ML-r2SCAN+rVV10 with HSE06 band edges gives an orthorhombic Cu₃Sn(100)/Sc₂HoO₅(001) [Pnma] stack (remark: this method failed a lab check; 4f levels left out) an n-type SBH of 1.23 eV.
ML-r2SCAN+U gives CoMnIn2O6 in R3 a m_h of 2.89 m_e.
ML-DFT (r2SCAN) predicts that Ba₃Ti on a-Al₂O₃ (remark: a learned potential made the glass; this method failed a lab check) has an effective work function (EWF) of 3.27 eV.
ML-r2SCAN+rVV10 predicts that Ga/Mg-doped SiO₂ glass (12 cation % Ga and 10 cation % Mg) (remark: a learned potential made the glass) has a Young's modulus E of 68 GPa.
ML-DFT (r2SCAN) predicts that a La₃CuO₂S₃(101) slab in Pnma, No. 62 (from the bulk band edges) has an ionisation energy of 4.43 eV.
ML-DFT (r2SCAN) predicts that CsRu₂S₂ in I4/mmm, No. 139 has a plasma energy ħω_p of 3.03 eV.
ML-r2SCAN+rVV10 with HSE06 band edges gives I4/mmm Pt2Si(101) on I4/mmm Sr2TiO4(001) (remark: this method failed a lab check) an n-type SBH of 1.10 eV.
ML-r2SCAN+rVV10 predicts that the NbC(110)–La(001) interface (remark: this method failed a lab check) has a work of separation (WoS) of 3.64 J/m^2.
ML-hybrid DFT (HSE06) gives Al on Ge's site in Ge5Si11 in P1 (remark: further charges may be stable) an acceptor ionization energy (0/1−) of 0.02 eV.
ML-r2SCAN with HSE06's shift predicts that germanium-tellurium-selenium-sulfur glass (9 at.% Ge, 7 at.% Te, 42 at.% Se and 42 at.% S) (remark: a learned potential made the glass; this method failed a lab check) has a predicted Tauc optical gap of 1.60 eV.
ML-r2SCAN+U gives Ba4Mg5TiMn10Cu4O35 in P3 an E_f of -2.25 eV atom⁻¹.
ML-DFT (r2SCAN) predicts that Sr₂Pa₂CrFe₃O₁₆ in P-1, No. 2 has a static dielectric constant of 23.1.